- orthorhombic TiP2S6(110) on a TiO2(100) (P42/mnm) substrate: ML-r2SCAN+rVV10 shortest distance across the interface 2.0 Å
- orthorhombic PbO(100) on a cubic Si(100) substrate, fit 2: ML-r2SCAN+rVV10 shortest distance across the interface 2.7 Å
- monoclinic ZrSe3(001) on an orthorhombic CsPbBr3(010) substrate: ML-r2SCAN+rVV10 shortest distance across the interface 3.5 Å
- orthorhombic Fe3Al2Si4(010) on a trirutile MgSb2O6(100) substrate: ML-r2SCAN+rVV10 shortest distance across the interface 1.7 Å
- tetragonal PdSe(110) on an orthorhombic Ca3AsN(100) substrate: ML-r2SCAN+rVV10 shortest distance across the interface 2.0 Å
- tetragonal Cu2WS4(001) on a cubic Cs2TeCl6(111) substrate, fit 2: ML-r2SCAN+rVV10 shortest distance across the interface 3.6 Å
- tetragonal CuAl2(101) on a PbFCl-type BaHCl(001) substrate: ML-r2SCAN+rVV10 shortest distance across the interface 2.4 Å
- orthorhombic InGaN2(100) [wurtzite (11-20)] on a δ-NbN(100) substrate: ML-r2SCAN+rVV10 shortest distance across the interface 2.0 Å
- α-CdP2(100) on a PuBr3-type DyCl3(010) substrate: ML-r2SCAN+rVV10 shortest distance across the interface 3.0 Å
- β-W(111) on a cubic RbH(100) substrate: ML-r2SCAN+rVV10 shortest distance across the interface 1.8 Å
- M'-GdTaO4(001) on a cubic GaSb(100) substrate, fit 2: ML-r2SCAN+rVV10 shortest distance across the interface 2.0 Å
- fcc Au(111) on an enargite Cu3AsS4(010) substrate: ML-r2SCAN+rVV10 shortest distance across the interface 2.5 Å
- cubic Pd3Sn(100) on an orthorhombic PdSe2(001) substrate: ML-r2SCAN+rVV10 shortest distance across the interface 2.4 Å
- cubic ZrIr3(111) on a tetragonal RbAgO(101) substrate: ML-r2SCAN+rVV10 shortest distance across the interface 2.0 Å
- tetragonal ZrS(001) on a hexagonal La(0001) substrate: ML-r2SCAN+rVV10 shortest distance across the interface 2.9 Å
- cubic BaF2(111) on a cubic SrTiO3(100) substrate: ML-r2SCAN+rVV10 shortest distance across the interface 2.0 Å
- cubic ZrIr3(100) on a δ-UO3(100) substrate: ML-r2SCAN+rVV10 shortest distance across the interface 2.1 Å
- cubic MgPd(110) on an orthorhombic Pd7Se4(110) substrate: ML-r2SCAN+rVV10 shortest distance across the interface 2.5 Å
- bcc Ta(110) on a tetragonal AgInS2(110) substrate: ML-r2SCAN+rVV10 shortest distance across the interface 2.4 Å
- α2-Ti3Al(10-10) on a cubic CaTe(100) substrate: ML-r2SCAN+rVV10 shortest distance across the interface 2.8 Å
- I-42m Cu2CdGeSe4(001) on Cmc21 K2Se3(010): ML-r2SCAN+rVV10 shortest distance across the interface 2.3 Å
- PbFCl-type BaHBr(001) on a hexagonal Na3Sb(0001) substrate: ML-r2SCAN+rVV10 shortest distance across the interface 2.9 Å
- trigonal SrMg2As2(10-11) on a stannite Ag2ZnSnS4(001) substrate: ML-r2SCAN+rVV10 shortest distance across the interface 2.5 Å
- tetragonal YB4(100) on a tetragonal Nb4O5(100) substrate: ML-r2SCAN+rVV10 shortest distance across the interface 1.7 Å
- cubic MgPd(110) on an emplectite BiCuS2(100) substrate: ML-r2SCAN+rVV10 shortest distance across the interface 2.4 Å
- cubic Rb2O(111) on a hexagonal CdSe(11-20) substrate: ML-r2SCAN+rVV10 shortest distance across the interface 3.4 Å
- bcc Mo(111) on a cubic CoSi2(110) substrate: ML-r2SCAN+rVV10 shortest distance across the interface 2.4 Å
- cubic ZrN(100) on a tetragonal BaWO4(001) substrate: ML-r2SCAN+rVV10 shortest distance across the interface 2.2 Å
- hexagonal Ti2AlC(0001) on an anti-Ruddlesden-Popper Ca4P2O(001) substrate, fit 2: ML-r2SCAN+rVV10 shortest distance across the interface 2.6 Å
- monoclinic AlGa3N4(010) [wurtzite (11-20)] on a rock-salt LiH(100) substrate: ML-r2SCAN+rVV10 shortest distance across the interface 1.7 Å
- cubic PbTiO3(100) on a sulvanite-type Cu3VSe4(100) substrate: ML-r2SCAN+rVV10 shortest distance across the interface 1.9 Å
- Fm-3m Ag(111) on P4/nmm PrOI(001): ML-r2SCAN+rVV10 shortest distance across the interface 3.2 Å